Estimates, from a fitted model

Table. ML-estimated bandgap [electron volts].
NaSiNbS5: 1.92
ISbSe7F6: 1.95
Co12Rb3IF12: 2.43
Sc0.75Ga0.25N: 2.06
Ag1.1Tl0.9ZnSnS4: 1.96
InAgW1.94Mo0.06O8: 3.11
Sn0.9In0.1S: 1.10
Pb0.08Ba0.92P2F12: 8.80
Zn0.46Be0.54Se: 3.77
NdMo2CoO8: 2.09
Li0.91Zn0.09Ge1.95Al0.05N3: 3.80
CuSiH2I4: 2.61
rubidium calcium chloride [P4/mbm]: 7.88
Lu(TmS2)3: 2.48
GaSe4Pb3Br: 1.44
Ni2BNO6: 3.21